Calculated results with some random noise added

approximate r2SCAN run on GaAs in F-43m, W migration by the interstitial mechanism, zinc-blende, charge 0 (remark: At the highest saddle the closed shell isn't the lowest electronic state; If the spin changes on the way, to 2 unpaired electrons, the barrier in r2SCAN in the smaller cell could be as low as 1.54 eV) finished: long-range migration barrier (in all three dimensions) = 1.2 eV
approximate HSE06 run on wurtzite AlN in P63mc, substitutional C on the N site paired with the H interstitial at nearest-neighbour distance finished: binding energy for C_N(-1) + H_i(+1) → C_N–H_i(0) = 2.44 eV
approximate HSE06 run on wurtzite GaN, In occupying one Ga site in the first coordination shell of In substituting for Ga finished: neutral-state association energy = 0.1 eV
approximate HSE06 run on ZrSiO4 in I41/amd, Y on Zr's site finished: location of ε(0/-1) above the valence band edge = 0.06 eV